Surrogate-model predictions

sapphire (aluminum oxide), $\mathrm{Cu_{i}}$-$\mathrm{Ni_{i}}$ complex
functional: estimated HSE06
binding energy E$_{b}$ (energy released on pairing) for ($\mathrm{Cu_{i}}$-$\mathrm{Ni_{i}}$)$^{•}$ formed from $\mathrm{Cu_{i}}^{•}$ + $\mathrm{Ni_{i}}^{×}$: 0.57 eV

monoclinic hafnia, $\mathrm{C_{i}}$-$\mathrm{F_{i}}$ complex
functional: surrogate HSE06
binding energy E$_{b}$ (energy released on pairing) for ($\mathrm{C_{i}}$-$\mathrm{F_{i}}$)′ formed from $\mathrm{C_{i}}^{×}$ + $\mathrm{F_{i}}$′: 0.72 eV

diamond cubic silicon (space group Fd$\bar{3}$m, cubic), $\mathrm{Fe_{i}}$-$\mathrm{Ni_{i}}$ complex
functional: ML-HSE06
binding energy E$_{b}$ (energy released on pairing) for neutral pair from neutral constituents: 0.18 eV

zincite (zinc(II) oxide), $\mathrm{In_{Zn}}$-$\mathrm{Ti_{Zn}}$ complex
functional: surrogate HSE06
binding energy E$_{b}$ (energy released on pairing) for ($\mathrm{In_{Zn}}$-$\mathrm{Ti_{Zn}}$)$^{•••}$ formed from $\mathrm{In_{Zn}}^{•}$ + $\mathrm{Ti_{Zn}}^{••}$: -0.88 eV

4H-silicon carbide, $\mathrm{Al_{Si}}$-$\mathrm{Nb_{Si}}$ complex
functional: ML-predicted HSE06
binding energy E$_{b}$ (energy released on pairing) for ($\mathrm{Al_{Si}}$-$\mathrm{Nb_{Si}}$)′ formed from $\mathrm{Al_{Si}}$′ + $\mathrm{Nb_{Si}}^{×}$: 0.15 eV

bixbyite In2O3 (space group Ia-3), Ge on In's site next to P on In's site
functional: estimated HSE06
binding energy E$_{b}$ (energy released on pairing) for Fermi level in the middle of the gap: -0.09 eV

HfZrO4 (space group Pc), interstitial Fe next to interstitial Mn, an ordered alloy
functional: estimated HSE06
binding energy E$_{b}$ (energy released on pairing) for neutral pair from neutral constituents: 0.48 eV

low quartz (silicon dioxide), $\mathrm{Ga_{Si}}$-$\mathrm{Zn_{Si}}$ complex
functional: estimated HSE06
binding energy E$_{b}$ (energy released on pairing) for ($\mathrm{Ga_{Si}}$-$\mathrm{Zn_{Si}}$)$^{•}$ formed from $\mathrm{Ga_{Si}}^{×}$ + $\mathrm{Zn_{Si}}^{•}$: 1.12 eV